Estimates, from a fitted model

For each compound: ML-estimated total thermal conductivity [W/(cm K)]; ML-estimated bulk modulus [GPa]; ML-estimated highest phonon frequency [wavenumbers]; ML-estimated shear modulus μ [GPa]; ML-estimated formation enthalpy [eV/atom]
ZrTlHgTe3Se3 = 0.0055 29.6 242 14.7 -0.57
HgAsSe3 (R-3, #148) = 0.0070 30.3 295 13.8 -0.16
Ba0.6Sr0.4F2 = 0.0335 59 313 28.0 -4.20
YSbSe2O = 0.0165 60 457 27.2 -1.73
Cu0.75Tl0.08Ag0.12InTe2 = 0.0156 37.7 184 17.3 -0.33
SnSi0.6Ge2.4Te4 = 0.0087 33.6 239 15.7 -0.22
CdSiP1.25As0.75 = 0.067 80 480 37.6 -0.24
Sr2CoRhO6 (R-3, #148) = 0.0189 149 650 48.1 -1.97
CsCr3Cl10 = 0.0119 18.0 388 11.9 -1.56
Gd5Ge2.91Si1.09 = 0.0165 70 269 43.4 -0.90
KY0.94La0.06Te2 = 0.0186 29.6 169 18.4 -1.61
Sc0.06In0.94N = 0.310 129 618 57 -0.20
Mo0.25W0.75NCl (R-3m) = 0.211 76 801 45.0 -0.74
Cs3Au2I6Cl3 = 0.00392 12.8 257 5.7 -0.96
TlLu(NbO4)2 = 0.0196 165 820 51 -2.71
ZnGa1.977Cr0.023O4 = 0.092 198 710 82 -2.18
CeCuP2 = 0.056 98 312 53 -1.02
MnNi4Mg3 = 0.395 102 322 47.8 -0.18
Gd2O21Si6Y2Yb2 = 0.0393 147 1055 63 -3.54
EuGa2Fe2SiS8 = 0.0127 49.6 560 25.3 -1.08
SrLiFeF6 = 0.0252 51 585 23.0 -3.25
Nb4Te4Ge = 0.0121 56 274 32.7 -0.53
Cl5Co2Cs = 0.0095 18.3 338 8.9 -1.40
In3Al5GdBO15 = 0.0310 186 1039 78 -2.95